ML-r²SCAN+rVV10 with HSE06 band edges predicts that ML h-BN supported on ZrC(100) (remark: this method failed a lab check) has an n-type SBH of 2.40 eV. ML-r²SCAN+rVV10 predicts that Sn2Sr2Sb2P (C2/m) has an estimated band gap of 0.00 eV. ML-r²SCAN+rVV10 gives amorphous Al27Si57N16 at 2.343 g/cm³ (remark: a learned potential made the glass) a tensile modulus of 132 GPa. ML-r²SCAN+rVV10 with HSE06 band edges predicts that a Cd(0001) coating on MgAl2O4(001) has an n-type SBH of 3.00 eV. ML-r²SCAN+rVV10 with HSE06 band edges gives a S vacancy in PbBaS2 (P2_1/c) (in the growth that favours it most) (remark: further charges may be stable) an E_form (E_F at midgap) of 1.00 eV. ML-r²SCAN gives an amorphous SiO2/HfO2 gate stack with 50% Rb–50% Pr oxide dipole layer (remark: a learned potential made the glass; this method failed a lab check; the HfO2 is largely crystalline) a V_t shift of -1.330 V. ML-r²SCAN predicts that Bi6SnHfO14 (C2/m) has a shear modulus μ of 55 GPa. ML-RPBE gives the Sb3Te3Se3N (100) surface (Immm) an OOH adsorption energy using the revised PBE functional of Hammer, Hansen and Nørskov of 4.16 eV.